Surrogate-model predictions

Task: estimate the estimated HSE06 result for the Ti_Hf-H_i pair in HfO2 (Pca21).
Answer: binding energy with pair and constituents neutral 2.26 eV

Q: What does estimated HSE06 give for the Mg_Al-Sr_Al complex in α-Al2O3 (remark: shallow levels aren't counted)?
A: The transition level above valence band (-1/-2) is 1.93 eV.